Estimates for ideal, clean interfaces

At the surrogate r2SCAN+rVV10 level, LiPb(10-11) grown on BaSnF6(01-12) (remark: this method failed a lab check: work of separation) shows a work of separation W_sep of 0.94 J/m².

At the surrogate r2SCAN+rVV10 level, the Cu3Au(111)–MoO2(−101) interface (remark: this method has passed no lab check, and failed one on pairs that react) shows a work of separation W_sep of 1.24 J/m².

According to surrogate r2SCAN+rVV10, AlSb(110) grown on ferroelectric orthorhombic ZrO2(110) has a work of separation W_sep of 1.21 J/m².

At the surrogate r2SCAN+rVV10 level, PdAs2(100) grown on HoTe(100) shows a work of separation W_sep of 1.56 J/m².

According to surrogate r2SCAN+rVV10, the TiN(001)–WO3(−101) interface (remark: this method failed a lab check: a work of adhesion's change between two substrates) has a work of separation W_sep of 1.38 J/m².

According to surrogate r2SCAN+rVV10, SrMg(110) grown on ThN(100) has a work of separation W_sep of 1.15 J/m².

According to surrogate r2SCAN+rVV10, CuAu3(100) grown on BaZrO3(100) (remark: this method failed a lab check: work of separation) has a work of separation W_sep of 1.51 J/m².

At the surrogate r2SCAN+rVV10 level, In(110) grown on NbGe2(10-11) shows a work of separation W_sep of 1.66 J/m².

According to surrogate r2SCAN+rVV10, NiAl(110) grown on Ti6Ge5(011) has a work of separation W_sep of 2.94 J/m².

At the surrogate r2SCAN+rVV10 level, ScB12(110) grown on ZrSiS(001) shows a work of separation W_sep of 1.36 J/m².

According to surrogate r2SCAN+rVV10, PtSn(10-11) grown on NbRu(111) has a work of separation W_sep of 3.76 J/m².

According to surrogate r2SCAN+rVV10, TaN(10-11) [P-6m2] grown on ZrMo2(100) has a work of separation W_sep of 4.29 J/m².

According to surrogate r2SCAN+rVV10, BaAgP(10-10) grown on hexagonal BN(0001) has a work of separation W_sep of 0.29 J/m².

At the surrogate r2SCAN+rVV10 level, Fm-3m K2SiF6(110) on Cmce BaSiN2(010) shows a work of separation W_sep of 0.37 J/m².

According to surrogate r2SCAN+rVV10, Mo2N(001) grown on SiB3(100) (remark: this method failed a lab check: work of separation) has a work of separation W_sep of 3.64 J/m².

At the surrogate r2SCAN+rVV10 level, Sc2C(0001) grown on Tm2O2S(0001) (remark: this method failed a lab check: work of separation) shows a work of separation W_sep of 2.74 J/m².